Estimates, from a fitted model

# ML-estimated thermal conductivity [W/(m K)]
Er2Sc2Y2Si6O21: 4.2
LuSCl: 3.9
MgPtF6: 3.5
NaTlI2: 0.37
Nd0.03Ru0.97S1.92: 16
Sr3LiSbO6: 1.7
Y3Sc5O12: 6.3
Sr2GeS4: 1.3
Cs3Sb2I6Cl3: 0.28
RbPO2: 1.7
K3Yb3Cr2W6O27: 3.0
Yb2ZnSe4: 1.7
Ba(HS)2: 2.3
monoclinic ZrBr4 (zirconium tetrabromide) (space group No. 15): 0.9
Ho2IMg: 12
GaSeF: 3.8
RbNa5Te3: 1.6
K0.1Ti0.9FeCo0.25Sb: 4.2
P3Ir2: 27
BaMgTb2O5: 1.9
SiMo3O8: 8
Hg0.66Cd0.34Te: 1.0
NaNd(WO4)2: 2.5
Rh2W2S7: 8